Calculated results with some random noise added

## α-Al2O3, Ga-on-Al substitution with Y on the Al sublattice as its nearest neighbour
approximate HSE06 results
binding energy with pair and constituents neutral: 0.53 eV

## monoclinic HfO2, first-neighbour pair formed by Al substituting for Hf and Ba at a site normally held by Hf
approximate HSE06 results
association energy for Al_Hf(-1) + Ba_Hf(-2) → Al_Hf–Ba_Hf(-3): 1.04 eV

## wurtzite GaN (space group P63mc), Ca on Ga's site next to Cd on Ga's site
approximate HSE06 results
binding energy of the pair in charge state +1: 0.13 eV